Properties predicted by machine learning for known or invented materials (not first-principles results):

[ML-DFT (r2SCAN)] WNi3(130) surface in #63: specific surface energy = 2.80 J/m²
[ML-DFT (r2SCAN)] BaPd2Zn3 in #63: ω_p = 3.57 eV
[ML-r2SCAN+rVV10] TiTa2O7 in #74: bulk modulus B_0 = 204 GPa
[ML-DFT (r2SCAN)] Sc3Cu5Si10Sn2Ir5 in R3m: G = 65 GPa
[ML-r2SCAN+rVV10] Ga2Ta(20-21) surface in #194: specific surface energy = 1.50 J/m²
[ML-r2SCAN with HSE06 band edges] K2PtSe2 in #36, Se-site F (FSe) (remark: further charges may be stable): acceptor level (0/−) above E_v = 1.14 eV
[ML-hybrid DFT (HSE06)] ZrHfAgAu in Pmn21: estimated bandgap = 0.00 eV
[ML-r2SCAN+rVV10] film of TaC(100) on Cu(111) (remark: this method failed a lab check): ideal work of separation = 2.37 J/m²
[ML-r2SCAN0] Hf6Sc5Be6Al3O30 in #2: ε_inf = 3.58
[ML-DFT (r2SCAN)] La2NGe2 in #127: ω_p = 2.89 eV
[ML-DFT (r2SCAN)] KFe12Sn3Sb3 in #123: bulk modulus B_0 = 62 GPa
[ML-DFT (r2SCAN)] Zn2PbO4 in P4122: average linear thermal expansion coefficient at 300 K = 8.6 10⁻⁶/K
[ML-r2SCAN+rVV10 with HSE06 band edges] PdCu3(110) contact to YBO3(100) (remark: this method failed a lab check): electron injection barrier = 3.40 eV
[ML-DFT (r2SCAN)] InAlAs2(001) contacted by LaRh2: interface energy per unit area = -0.18 J/m²
[ML-r2SCAN+rVV10 with HSE06 band edges] β-silicon nitride-structured Si3N4(0001) with a Fe(110) overlayer: electron injection barrier = 3.61 eV
[ML-DFT (r2SCAN)] Na2Cu2(P2O7)F2 in #15: m_e* = 26.0 m_e
[ML-DFT (r2SCAN)] ZnO(0001) contacted by Mo: interface energy per unit area = -0.24 J/m²
[ML-DFT (r2SCAN)] Tm4HfP5 in #87: bulk resistivity at room temperature = 17.0 uOhm cm
[ML-r2SCAN+rVV10] Lu2ZnS4 in #227: G = 35.2 GPa
[ML-DFT (LDA)] Nb2CS in #194: estimated bandgap = 0.00 eV
[ML-r2SCAN+rVV10] amorphous Si78Al22 oxynitride with 38% N (remark: a learned potential made the glass): density = 2.75 g/cm³
[ML-r2SCAN+rVV10 with HSE06 band edges] Al(001) on CeO2(111) (fluorite structure): electron injection barrier = 0.71 eV
[ML-HSE06 on a learned potential's paths] Hf3ZrO8 in #2, vacancy-mediated O self-diffusion, ion charge: -2, path: the easiest: activation barrier for hopping = 0.80 eV
[ML-RPBE] ScIr2O6(10-10) surface in #150: hydrogen adsorption energy calculated with the RPBE functional = -1.17 eV